Neural-network predictions (not simulated directly)

* CdAl₂Te₄ (0001) surface (space group P6₃), from the bulk band edges: ML-DFT (r2SCAN) electron affinity χ 3.66 eV
* Li₅Ti₂Fe₃Rh₅O₂₀ (space group Imma): ML-r²SCAN+U spin polarization P at the Fermi energy 97 %
* Zr3Rh4Sb (space group R-3m): ML-DFT (r2SCAN) formation enthalpy with spin-orbit coupling -0.83 eV per atom
* Zn₄Ga₁₆TeAs₁₆S₃ (space group Cm): ML-hybrid DFT (HSE06) below-gap reflectance 0.258
* CsSeH (space group P21/m): ML-r²SCAN+rVV10 shifted to the HSE06 gap E_onset (direct absorption, α = 10/μm) 4.60 eV
* Mg₂(O₂)F₄ (space group Cm): ML-r²SCAN+rVV10 shifted to the HSE06 gap α_direct at λ = 589 nm 0.0 per μm
* Li3SrAlO4 (space group P-1): ML-r²SCAN+SOC r²SCAN energy gap with spin-orbit interaction 5.28 eV
* ZnSc(PO₄)(SO₄) (space group I-4m2): ML-r²SCAN shifted to the HSE06 gap birefringence in the long-wavelength limit 0.052